Surrogate-model predictions

orthorhombic disilicon dinitride oxide (110) covered by cubic carbon (100) was studied in ML-r²SCAN+rVV10, where its W<sub>sep</sub> equals 2.82 J m⁻².
Within ML-r²SCAN+rVV10, orthorhombic barium magnesium fluoride (010) covered by rhombohedral Ba<sub>3</sub>W<sub>2</sub>O<sub>9</sub> (01-12) is found to have a W<sub>sep</sub> of 0.67 J m⁻².
Within ML-r²SCAN+rVV10, R-3m Tl2O(0001) on P63/mmc Zr2N2S(0001) is found to have a W<sub>sep</sub> of 0.65 J m⁻².
Within ML-r²SCAN+rVV10, fcc copper (111) covered by ζ-Fe2N-type divanadium carbide (111) is found to have a W<sub>sep</sub> of 3.32 J m⁻².
CsCl-type ErMg (110) covered by cubic Laves phase LuIr<sub>2</sub> (110) was studied in ML-r²SCAN+rVV10, where its W<sub>sep</sub> equals 3.97 J m⁻².
tetragonal CuAu (110) covered by B2 thorium monotelluride (110) was studied in ML-r²SCAN+rVV10, where its W<sub>sep</sub> equals 2.21 J m⁻².
P4/nmm ZrSiS(001) on Pnma MoGe2(100) was studied in ML-r²SCAN+rVV10, where its W<sub>sep</sub> equals 0.55 J m⁻².
cubic TiIr<sub>3</sub> (110) covered by CsCl-type HoMg (100) was studied in ML-r²SCAN+rVV10, where its W<sub>sep</sub> equals 4.69 J m⁻².
Si-terminated cobalt monosilicide (111) covered by beryllium (0001) was studied in ML-r²SCAN+rVV10 (remark: this method has passed no lab check, and failed one on pairs that react), where its W<sub>sep</sub> equals 3.6 J m⁻².
Within ML-r²SCAN+rVV10, cubic LaRh<sub>2</sub> (110) covered by orthorhombic scandium monogermanide (001) is found to have a W<sub>sep</sub> of 3.28 J m⁻².
monoclinic lanthanum tantalate (100) covered by orthorhombic phosphorus (010) was studied in ML-r²SCAN+rVV10, where its W<sub>sep</sub> equals 0.47 J m⁻².
C2/m Nb2Se(001) on R-3m RbHoO2(10-11) was studied in ML-r²SCAN+rVV10 (remark: this method failed a lab check: work of separation), where its W<sub>sep</sub> equals 0.94 J m⁻².
titanium disilicide (001) (Cmcm) covered by NaCl-type protactinium nitride (100) was studied in ML-r²SCAN+rVV10, where its W<sub>sep</sub> equals 2.25 J m⁻².
Fdd2 Y3Ge5(001) on Pm-3m HfIr3(100) was studied in ML-r²SCAN+rVV10, where its W<sub>sep</sub> equals 5.56 J m⁻².
cubic ZrIr<sub>3</sub> (111) covered by orthorhombic LaRh (001) was studied in ML-r²SCAN+rVV10, where its W<sub>sep</sub> equals 3.12 J m⁻².
P63/mmc Tc(0001) on I4/mmm WSi2(101) was studied in ML-r²SCAN+rVV10, where its W<sub>sep</sub> equals 4.32 J m⁻².
Within ML-r²SCAN+rVV10, R-3m NaRhO2(10-14) on I4/mmm K2HgO2(001) is found to have a W<sub>sep</sub> of 0.35 J m⁻².
Within ML-r²SCAN+rVV10, Fm-3m TaC(100) on R-3m GeSb2Te4(0001) (remark: this method failed a lab check: work of separation) is found to have a W<sub>sep</sub> of 0.68 J m⁻².
Fm-3m Rh2P(110) on P63/mmc Co(0001) was studied in ML-r²SCAN+rVV10, where its W<sub>sep</sub> equals 3.44 J m⁻².
Within ML-r²SCAN+rVV10, tetragonal ditantalum silicide (211) covered by hexagonal zirconium (0001) is found to have a W<sub>sep</sub> of 4.09 J m⁻².
Mn5Si3-type pentatitanium trisilicide (10-10) covered by MgCu2-type YNi<sub>2</sub> (100) was studied in ML-r²SCAN+rVV10, where its W<sub>sep</sub> equals 3.73 J m⁻².
cubic yttrium dititanate (100) covered by rhombohedral barium hexafluorosilicate (10-10) was studied in ML-r²SCAN+rVV10, where its W<sub>sep</sub> equals 0.94 J m⁻².
I4/mmm K2MgH4(001) on R-3m NaTmS2(10-14) was studied in ML-r²SCAN+rVV10, where its W<sub>sep</sub> equals 0.61 J m⁻².
trigonal Ho<sub>2</sub>O<sub>2</sub>Se (0001) covered by tetragonal titanium aluminide (001) was studied in ML-r²SCAN+rVV10 (remark: this method failed a lab check: work of separation), where its W<sub>sep</sub> equals 2.32 J m⁻².
Within ML-r²SCAN+rVV10, hexagonal Zr<sub>3</sub>Al<sub>3</sub>C<sub>5</sub> (0001) covered by orthorhombic titanium digermanide (010) is found to have a W<sub>sep</sub> of 2.09 J m⁻².
Within ML-r²SCAN+rVV10, N-terminated Ti<sub>3</sub>AlN (001) covered by gold (111) (remark: this method has passed no lab check, and failed one on pairs that react) is found to have a W<sub>sep</sub> of 2.57 J m⁻².
B2 PrHg (110) covered by trigonal tantalum hemicarbide (01-11) was studied in ML-r²SCAN+rVV10, where its W<sub>sep</sub> equals 2.29 J m⁻².
Within ML-r²SCAN+rVV10, P63/mmc Cd(0001) on Fd-3m La2Zr2O7(110) (remark: this method failed a lab check: work of separation) is found to have a W<sub>sep</sub> of 0.47 J m⁻².
tantalum hemicarbide (0001) covered by copper (001) was studied in ML-r²SCAN+rVV10 (remark: this method has passed no lab check, and failed one on pairs that react), where its W<sub>sep</sub> equals 4.74 J m⁻².
trigonal hafnium disulfide (0001) covered by hexagonal nickel antimonide (10-10) was studied in ML-r²SCAN+rVV10 (remark: this method failed a lab check: work of separation), where its W<sub>sep</sub> equals 0.29 J m⁻².
Within ML-r²SCAN+rVV10, P6/mmm TaB2(0001) on F-43m InSb(111)A (remark: this method failed a lab check: work of separation) is found to have a W<sub>sep</sub> of 2.9 J m⁻².
Within ML-r²SCAN+rVV10, cubic cadmium telluride (110) covered by orthorhombic lead bromide (101) is found to have a W<sub>sep</sub> of 0.42 J m⁻².